Estimated by a model fitted to DFT

monoclinic HfO2 (P21/c), Mo on Hf's site next to W on Hf's site by ML-predicted HSE06 (remark: shallow levels aren't counted) → (4+/3+) charge transition level above the VBM 2.21 eV
cuprite cuprous oxide, beryllium at an interstitial site paired with tellurium at the oxygen position by surrogate HSE06 (remark: shallow levels aren't counted) → (2+/+) charge transition level above the VBM 1.04 eV
beta-Ga2O3 (C2/m), Re on Ga's site next to Zn on Ga's site by surrogate HSE06 (remark: shallow levels aren't counted) → (0/−) charge transition level above the VBM 4.02 eV
HZO (#7), silicon at the hafnium position paired with rhenium at the zirconium position, chemically ordered alloy by ML-HSE06 (remark: shallow levels aren't counted) → (+/0) charge transition level above the VBM 3.76 eV
α-alumina, sodium at the aluminum position paired with carbon at the aluminum position by ML-HSE06 (remark: shallow levels aren't counted) → (3+/2+) charge transition level above the VBM 0.16 eV
calcium fluoride (#225), tellurium at the fluorine position paired with oxygen at the fluorine position by ML-predicted HSE06 (remark: shallow levels aren't counted) → (6+/5+) charge transition level above the VBM 0.37 eV
B3 aluminum arsenide, nickel at an interstitial site paired with silicon at the aluminum position by estimated HSE06 (remark: shallow levels aren't counted) → (2+/+) charge transition level above the VBM 0.07 eV
hexagonal lanthanum oxide (#164), lithium at an interstitial site paired with carbon at the lanthanum position by surrogate HSE06 (remark: shallow levels aren't counted) → (5+/4+) charge transition level above the VBM 0.21 eV
alpha-quartz germanium dioxide, sulfur at the oxygen position paired with iodine at the oxygen position by ML-predicted HSE06 (remark: shallow levels aren't counted) → (2+/+) charge transition level above the VBM 1.25 eV
rhombohedral perovskite lanthanum aluminate, sodium at the lanthanum position paired with silver at the lanthanum position by estimated HSE06 (remark: shallow levels aren't counted) → (+/0) charge transition level above the VBM 0.08 eV
diamond cubic Si (Fd-3m), Ag on Si's site next to interstitial F by ML-HSE06 (remark: shallow levels aren't counted) → (0/−) charge transition level above the VBM 0.84 eV
cubic yttrium oxide, zirconium at the yttrium position paired with beryllium at the yttrium position by ML-estimated HSE06 (remark: shallow levels aren't counted) → (0/−) charge transition level above the VBM 5.22 eV
zircon-type ZrSiO₄, nitrogen at the oxygen position paired with manganese at the zirconium position by ML-predicted HSE06 (remark: shallow levels aren't counted) → (2−/3−) charge transition level above the VBM 4.5 eV
wurtzite AlN (P63mc), Sb on Al's site next to interstitial Ni by ML-predicted HSE06 (remark: shallow levels aren't counted) → (−/2−) charge transition level above the VBM 5.29 eV
CuAu-I ordered InGaAs₂, silicon at the indium position paired with phosphorus at the gallium position, chemically ordered alloy by estimated HSE06 (remark: shallow levels aren't counted) → (3+/2+) charge transition level above the VBM 0.17 eV
low quartz (silica), copper at an interstitial site paired with boron at the silicon position by ML-estimated HSE06 (remark: shallow levels aren't counted) → (0/2−) charge transition level above the VBM 6.86 eV
monoclinic ZrO2 (P21/c), Ca on Zr's site next to interstitial Fe by ML-estimated HSE06 (remark: shallow levels aren't counted) → (−/2−) charge transition level above the VBM 4.2 eV
diamond (carbon), silicon on a lattice site paired with platinum on a lattice site by ML-estimated HSE06 (remark: shallow levels aren't counted) → (0/−) charge transition level above the VBM 3.13 eV
4H-SiC (P63mc), La on C's site next to interstitial C by surrogate HSE06 (remark: shallow levels aren't counted) → (0/−) charge transition level above the VBM 2.5 eV
zinc-blende indium phosphide (#216), fluorine at an interstitial site paired with cadmium at the indium position by ML-HSE06 (remark: shallow levels aren't counted) → (0/2−) charge transition level above the VBM 0.73 eV
InGaZnO4 (P2/m), vacancy of In next to interstitial Be, an ordered alloy by ML-estimated HSE06 (remark: shallow levels aren't counted) → (2+/0) charge transition level above the VBM 0.38 eV
h-BN (P63/mmc), Ga on B's site next to a vacancy of B by ML-predicted HSE06 (remark: shallow levels aren't counted) → (−/2−) charge transition level above the VBM 3.61 eV
tungstenite (tungsten disulfide) (#194), hydrogen at an interstitial site paired with iron at the tungsten position by estimated HSE06 (remark: shallow levels aren't counted) → (+/−) charge transition level above the VBM 0.29 eV
zinc-blende SiGe, nitrogen at an interstitial site paired with a missing silicon atom, chemically ordered alloy by estimated HSE06 (remark: shallow levels aren't counted) → (−/2−) charge transition level above the VBM 0.98 eV
periclase (magnesium oxide), zirconium at the magnesium position paired with phosphorus at the magnesium position by estimated HSE06 (remark: shallow levels aren't counted) → (+/0) charge transition level above the VBM 4.97 eV
wurtzite gallium nitride (#186), tantalum at the gallium position paired with hafnium at the gallium position by ML-HSE06 (remark: shallow levels aren't counted) → (2+/+) charge transition level above the VBM 2.37 eV
zinc-blende gallium phosphide (#216), copper at an interstitial site paired with tellurium at the phosphorus position by ML-HSE06 (remark: shallow levels aren't counted) → (2+/0) charge transition level above the VBM 1.47 eV
HfSiO4 (I41/amd), La on Hf's site next to Sb on Hf's site by ML-predicted HSE06 (remark: shallow levels aren't counted) → (2−/3−) charge transition level above the VBM 6.81 eV
2H-WSe2 (P63/mmc), Ge on W's site next to interstitial H by ML-HSE06 (remark: shallow levels aren't counted) → (0/−) charge transition level above the VBM 0.19 eV
bixbyite In2O3 (Ia-3), Hf on In's site next to S on O's site by ML-HSE06 (remark: shallow levels aren't counted) → (3+/+) charge transition level above the VBM 1.25 eV
gallium antimonide-I, germanium at the gallium position paired with fluorine at the antimony position by surrogate HSE06 (remark: shallow levels aren't counted) → (+/−) charge transition level above the VBM 0.42 eV
rutile (titanium dioxide), tellurium at the oxygen position paired with indium at the titanium position by ML-predicted HSE06 (remark: shallow levels aren't counted) → (6+/5+) charge transition level above the VBM 0.13 eV